Values estimated by a neural network for materials that may not exist

RbAlGeSe4 (P-1, no. 2) by ML-r²SCAN+rVV10 and r²SCAN -> α_e 2.61
Cs4SiS4 (P42/nmc, no. 137) by ML-r²SCAN+rVV10 and r²SCAN -> α_e 2.99
Mg3Fe3Co3O11 (C2) by ML-r²SCAN -> α_e 2.89
Ge2Se3O (Cm, no. 8) by ML-r²SCAN+rVV10 and r²SCAN -> α_e 0.75
CsNd2NbO6 (C2/m) by ML-r²SCAN -> α_e 4.1
C10H7N3O (P-1, no. 2) by ML-r²SCAN -> α_e 2.76
CaCdS2 (R3m, no. 160) by ML-r²SCAN -> α_e 1.04
Na2Mo2O7 (P-1) by ML-r²SCAN -> α_e 8.8
CsBi (P212121, no. 19) by ML-r²SCAN+rVV10 and r²SCAN -> α_e 0.95
Mg2BeZnS4 (P21, no. 4) by ML-r²SCAN -> α_e 0.79
PbSbF7 (P-1, no. 2) by ML-r²SCAN+rVV10 and r²SCAN -> α_e 7.2
KGeIO6 (P312, no. 149) by ML-r²SCAN -> α_e 2.67
YGaO3 (P63/mmc) by ML-r²SCAN -> α_e 1.82
sodium yttrium sulfide (R-3m, no. 166) by ML-r²SCAN -> α_e 1.88
ordered K1.5Li0.5CuBi (Pbcn, no. 60) by ML-r²SCAN+rVV10 and r²SCAN -> α_e 0.87
Rb2Na6TiGe3O12 (Cm, no. 8) by ML-r²SCAN -> α_e 3.06